ML estimates for known or invented materials (not calculations):

We ran ML-r2SCAN meta-GGA on Pd8Ge2S (space group C2/m) and found that its estimated E_gap is 0.00 eV.
We ran ML-r2SCAN with HSE06's shift on Se68Sn16Ge16 glass (remark: a learned potential made the glass; this method failed a lab check) and found that its estimated Tauc bandgap E_g is 1.27 eV.
When a V_Bi center in SnBi2BaS6 (space group C2/c) (at the defect's most favorable μ limit) is calculated with ML-r2SCAN with HSE06 band edges (remark: further charges may be stable), the defect formation energy E^f for a mid-gap Fermi level is 1.17 eV.
We ran ML-r2SCAN+rVV10 with HSE06 band edges on Ti2AlN (0001) on a Ba3Nb2O8 (0001) substrate (remark: this method failed a lab check) and found that its n-type SBH is 0.71 eV.
When Ta as a dilute alloying solute in Bi (bismuth) (space group R-3m) is calculated with ML-r2SCAN+rVV10, the solution enthalpy referenced to the pure solute element is 3.18 eV.
We ran ML-HSE06 + SOC on GaSb/In0.75Al0.25P on In0.375Al0.625As(001) (remark: this method failed a lab check) and found that its conduction-band offset (In0.75Al0.25P minus GaSb) is -0.17 eV.
When La2SiO5 (010) on top of MgAl2O4 (111) is calculated with ML-r2SCAN+rVV10 with HSE06 band edges, the valence-band offset (La2SiO5 minus MgAl2O4) is -0.14 eV.
We ran ML-HSE06 hybrid DFT on AgNbO3 (silver niobium oxide) (space group R3c) and found that its static ε_r is 50.9.